Estimates, from a fitted model

For each compound: ML-estimated resistivity [μΩ cm]; ML-estimated energy of formation [eV/atom]; ML-estimated θ_D [kelvins]; ML-estimated melting point [kelvin]
YbCo2B2C: 53 -0.47 430 1800
Ta0.5Mo0.5: 7.1 -0.19 320 2900
AlIr2B2: 96 -0.51 380 1800
CuCr: 16.7 0.10 430 1500
Ni2Mg3: 20.3 -0.13 400 1000
AlC6: 22.0 0.16 810 1800
Ta0.36Mo0.64: 7.1 -0.14 370 2900
YbOs2B2C: 110 -0.41 330 2300
SrPtAl4: 30.3 -0.65 350 1500
BiCaS: 90 -1.35 190 1300
Co3Ge: 33.9 -0.13 390 1400
PrSb12W4 [Im-3]: 197 -0.12 250 1500
Rh2Ta: 88 -0.55 320 2100
Cu2BeAs2 [I4/mmm]: 45.5 -0.10 280 1100
ruthenium carbide: 20.2 0.11 590 2100
Cu6Eu: 9.9 -0.10 280 1200
Co1.1875GeRu0.0625 [P2_13]: 115 -0.20 420 1300
AgCu2Ta4S9: 238 -0.94 250 1400
Fe2S4Cu: 695 -0.53 340 1200